Task: estimate the ML-r2SCAN result for cubic MgNiSn2 (F-43m).
Answer: formation energy per atom -0.1 eV atom⁻¹